Machine-learning estimates, not calculations

1. LuRh2(100)/GdScO3(100) interface: ML-predicted r²SCAN+rVV10 (remark: this method failed a lab check: work of separation) separation work 2.22 J/m2
2. Ba3SiO5(001)/KPrO2(10-14) interface: ML-predicted r²SCAN+rVV10 separation work 0.87 J/m2
3. ZrN(100)/ZnF2(101) interface: ML-predicted r²SCAN+rVV10 (remark: this method failed a lab check: work of separation) separation work 1.73 J/m2
4. Hf3AlN(001)/ThTe(110) interface: ML-predicted r²SCAN+rVV10 separation work 2.08 J/m2
5. ScPt(110)/ZnSnAs2(110) interface: ML-predicted r²SCAN+rVV10 (remark: this method failed a lab check: work of separation) separation work 1.93 J/m2
6. SrHg(100)/Cs2HgO2(001) interface: ML-predicted r²SCAN+rVV10 (remark: this method failed a lab check: work of separation) separation work 0.32 J/m2
7. P-3m1 Ta2C(0001) on P-3m1 Nd2O2Se(0001): ML-predicted r²SCAN+rVV10 (remark: this method failed a lab check: work of separation) separation work 2.11 J/m2
8. Ni3P(110)/Ir3Ge7(110) interface: ML-predicted r²SCAN+rVV10 separation work 2.32 J/m2
9. InAs(110)/FeGa3(101) interface: ML-predicted r²SCAN+rVV10 separation work 1.87 J/m2
10. Ru(0001)/ZrSi2(001) interface: ML-predicted r²SCAN+rVV10 (remark: this method has passed no lab check, and failed one on pairs that react) ideal work of separation (W_sep) 4.27 J/m2
11. TiSi2(021) (Cmcm)/TiIr3(110) interface: ML-predicted r²SCAN+rVV10 separation work 5.4 J/m2
12. BaZnO2(01-12)/cubic GeTe(100) interface: ML-predicted r²SCAN+rVV10 separation work 1.18 J/m2
13. HfSi(210)/TmAu(100) interface: ML-predicted r²SCAN+rVV10 separation work 2.73 J/m2
14. P6/mmm SrAg5(10-10) on Fm-3m PbTe(100): ML-predicted r²SCAN+rVV10 (remark: this method failed a lab check: work of separation) separation work 1.08 J/m2
15. ScF3(110)/cubic GaN(110) interface: ML-predicted r²SCAN+rVV10 separation work 1.49 J/m2
16. Cr3C2(001)/KMgH3(100) interface: ML-predicted r²SCAN+rVV10 (remark: this method failed a lab check: work of separation) separation work 1.12 J/m2
17. MgTi2O5(001)/Mg2PN3(100) interface: ML-predicted r²SCAN+rVV10 separation work 1.24 J/m2
18. I4/mmm ZrAl3(101) on F-43m AlAs(110): ML-predicted r²SCAN+rVV10 (remark: this method failed a lab check: work of separation) separation work 1.7 J/m2
19. Er(0001)/Cu2ZnSiS4(010) interface: ML-predicted r²SCAN+rVV10 (remark: this method failed a lab check: work of separation) separation work 1.97 J/m2
20. Os(10-11)/Co3O4(111) interface: ML-predicted r²SCAN+rVV10 (remark: this method failed a lab check: work of separation) separation work 3.43 J/m2
21. SrHg(110)/NbIr3(111) interface: ML-predicted r²SCAN+rVV10 separation work 2.66 J/m2
22. P63/mmc Re(0001) on Pm-3m Ti3AlN(110): ML-predicted r²SCAN+rVV10 separation work 4.68 J/m2
23. I41/a ZrGeO4(112) on I4/mmm CaO2(001): ML-predicted r²SCAN+rVV10 separation work 0.97 J/m2
24. Ti5Si3(10-11)/FePt(100) interface: ML-predicted r²SCAN+rVV10 separation work 4.69 J/m2